Machine-learning estimates, not calculations

Formula & Method & Remark & Work of separation [J/m²] \\
\hline
Re(0001) on HfO2(100) (polar orthorhombic hafnia structure) & ML-predicted r2SCAN+rVV10 & this method failed a lab check: a work of adhesion's change between two substrates & 1.67 \\
Be(0001) on NiSi(111) (MnP structure) & ML-predicted r2SCAN+rVV10 & this method has passed no lab check, and failed one on pairs that react & 2.84 \\
orthorhombic barium iodide (001) on tetragonal SrAu2O4(110) & ML-predicted r2SCAN+rVV10 & - & 1.02 \\
perovskite calcium stannate (100) on monoclinic lanthanum tantalate (001) & ML-predicted r2SCAN+rVV10 & - & 1.65 \\
cubic yttrium monoselenide (100) on L12 NbRh3(100) & ML-predicted r2SCAN+rVV10 & - & 2.92 \\
monoclinic Pt6Si5(001) on cubic SnF3(111) & ML-predicted r2SCAN+rVV10 & this method failed a lab check: work of separation & 0.79 \\
P-421c Pd4S(100) on P63/mmc Zr(10-11) & ML-predicted r2SCAN+rVV10 & - & 4.79 \\
Cmcm ScSi(010) on Pmmn Cu3Al(100) & ML-predicted r2SCAN+rVV10 & - & 2.28 \\
nickel monoaluminide (110) coating on indium oxide (0001) (corundum type) & ML-predicted r2SCAN+rVV10 & this method failed a lab check: a work of adhesion's change between two substrates & 2.1 \\
hexagonal cobalt(10-10) on tetragonal SmSF(001) & ML-predicted r2SCAN+rVV10 & this method failed a lab check: work of separation & 1.81 \\
tetragonal Zr3Te(110) on hexagonal yttrium diboride (11-20) & ML-predicted r2SCAN+rVV10 & - & 3.37 \\
tungsten(110) coating on fluorite-structured cobalt disilicide (111) & ML-predicted r2SCAN+rVV10 & this method has passed no lab check, and failed one on pairs that react & 4.47 \\
trigonal titanium ditelluride (0001) on cubic carbon(111) & ML-predicted r2SCAN+rVV10 & this method failed a lab check: work of separation & 1.29 \\
cubic calcium(100) on cubic ScPt3(100) & ML-predicted r2SCAN+rVV10 & - & 3.42 \\
Pnma Cs2S(100) on 4H SiC(11-20) & ML-predicted r2SCAN+rVV10 & - & 0.54 \\
Fd-3m Si(110) on F-43m ZnTe(110) & ML-predicted r2SCAN+rVV10 & - & 1.19 \\
I-42m Cu2CdSiTe4(001) on Fm-3m LiH(100) & ML-predicted r2SCAN+rVV10 & - & 0.51 \\
hexagonal nickel antimonide (0001) on cubic germanium(111) & ML-predicted r2SCAN+rVV10 & this method failed a lab check: work of separation & 2.97 \\
Fm-3m PrH2(110) on I-42d CdGeAs2(100) & ML-predicted r2SCAN+rVV10 & this method failed a lab check: work of separation & 1.56 \\
bcc lithium(110) on cubic Pd3Sn(110) & ML-predicted r2SCAN+rVV10 & - & 2.74 \\
P63/mcm Ta5N6(10-10) on Pm-3m YAg(110) & ML-predicted r2SCAN+rVV10 & - & 3.19 \\
cubic Laves phase HfMo2(100) on trigonal dititanium oxide (0001) & ML-predicted r2SCAN+rVV10 & - & 4.74 \\
trigonal tantalum hemicarbide (01-11) on rhombohedral LiRhO2(10-14) & ML-predicted r2SCAN+rVV10 & this method failed a lab check: work of separation & 4.22 \\
NaCl-type neodymium monosulfide (100) on tetragonal TiGa3(001) & ML-predicted r2SCAN+rVV10 & - & 1.47 \\
tetragonal iron platinum (001) on monoclinic xenon tetrafluoride (10-2) & ML-predicted r2SCAN+rVV10 & this method failed a lab check: work of separation & 5.09 \\
orthorhombic zirconium digermanide (010) on β′-NbRu(111) & ML-predicted r2SCAN+rVV10 & - & 4.22 \\
Fm-3m PbS(100) on R-3m RbTmO2(0001) & ML-predicted r2SCAN+rVV10 & - & 0.28 \\
Fm-3m Pd(110) on P-3m1 Tm2O2S(0001) & ML-predicted r2SCAN+rVV10 & this method failed a lab check: work of separation & 1.46 \\
hexagonal titanium(10-11) on double perovskite tricalcium tungstate (10-1) & ML-predicted r2SCAN+rVV10 & this method failed a lab check: work of separation & 3.1 \\
I-42d CuAlTe2(001) on R-3c Ga2O3(0001) & ML-predicted r2SCAN+rVV10 & - & 0.37 \\
P42/mnm RuIn3(101) on Fm-3m HfO2(110) & ML-predicted r2SCAN+rVV10 & - & 0.93 \\
NaCl-type neodymium monotelluride (100) on cubic rubidium fluoride (100) & ML-predicted r2SCAN+rVV10 & this method failed a lab check: work of separation & 0.31 \\